# Surrogate-model predictions for real and hypothetical materials (not first-principles results)

Q: What does ML-r²SCAN with hybrid band edges give for 4H-SiC covered by Ba0.8Ta0.2O1.8N0.2 (remark: a learned potential made the glass; this method failed a lab check)?
A: The conduction band lineup (insulator measured from the semiconductor) is 0.09 eV.

Q: What does ML-HSE06 with spin–orbit coupling give for the interface of In0.125Al0.6875Ga0.1875N with AlGaN (Al fraction 0.5625), pseudomorphic on GaN(10−10) (remark: this method failed a lab check)?
A: The valence band lineup (first layer measured from the second layer) is -0.01 eV.

Task: estimate the ML-r²SCAN result for In50Ag39Ga11 metallic glass (at.%) (remark: a learned potential made the glass).
Answer: static relative permittivity εr 21.1

Q: What does ML-r²SCAN+rVV10 give for a MgF2 (100)/Nb6C5 (021) junction (remark: this method failed a lab check)?
A: The ideal work of separation is 0.88 J/m^2.

Q: What does ML-r²SCAN give for orthorhombic U3MgCa2B6O21 (space group Pmc2_1)?
A: The modulus of rigidity is 42.8 GPa.

Task: estimate the ML-r²SCAN result for crystalline Hf3ZrOs4 in contact with HfO2, with 4.5 O/nm² at the interface (remark: a learned potential made the glass; this method failed a lab check).
Answer: eWF 3.90 eV

Q: What does ML-r²SCAN+rVV10 give for TlGa4CuTe14S18 (space group P-42m)?
A: The electron band mass is 1.23 m_0.

Q: What does ML-HSE06 with spin–orbit coupling give for GaAs0.5625Sb0.4375/AlAs0.75Sb0.25 on GaAs0.125P0.875(001) (remark: this method failed a lab check)?
A: The conduction band lineup (second layer measured from the first layer) is -0.38 eV.

Task: estimate the ML-r²SCAN result for tetragonal PtAgF4 (space group I4/mcm).
Answer: electron band mass 2.8 m_0

Q: What does ML-r²SCAN+rVV10 give for monoclinic ordered Ge0.25Si0.75S2 (space group P2_1/c) (at 300 K)?
A: The lattice contribution to thermal conductivity in the isotopically pure limit is 2.78 W/(m·K).

Task: estimate the ML-r²SCAN+rVV10 with HSE06 band edges result for the Dy2O3 (110)/monoclinic Ga2O3 (100) heterointerface (remark: 4f levels left out).
Answer: valence band lineup (film measured from the substrate) 0.60 eV

Task: estimate the ML-r²SCAN+rVV10 with HSE06 band edges result for Ni (111) in contact with diamond-type C (110).
Answer: n-type SBH 4.15 eV